ML estimates for real and hypothetical materials.

Calculations on Si23.6La6.4Zr5.7O56.6N7.7 glass with ML-r²SCAN (remark: a learned potential made the glass) yield a static dielectric constant of 10.2.
Calculations on Pb23.1Ca19.7B6.4O47.8N3.1 glass with ML-r²SCAN (remark: a learned potential made the glass) yield a static dielectric constant of 15.6.
With ML-r²SCAN, we obtain for amorphous Na45Sn39Fe16 oxide (remark: a learned potential made the glass) a static dielectric constant of 11.7.
Calculations on amorphous Zn69Hf16Ge11Sn4 oxide with ML-r²SCAN (remark: a learned potential made the glass) yield a static dielectric constant of 14.0.
With ML-r²SCAN, we obtain for Ti33.2Sc5.9O32.3N28.6 glass (remark: a learned potential made the glass) a static dielectric constant of 34.7.
With ML-r²SCAN, we obtain for Si14.7Sn10.9B7.2W4.9O33.7N28.7 glass (remark: a learned potential made the glass) a static dielectric constant of 11.8.
Calculations on (Hf0.96Si0.04)O2 glass with ML-r²SCAN (remark: a learned potential made the glass) yield a static dielectric constant of 18.5.
With ML-r²SCAN, we obtain for Nb-Bi-W-O glass (cation ratio Nb:Bi:W = 81:15:4) (remark: a learned potential made the glass) a static dielectric constant of 24.4.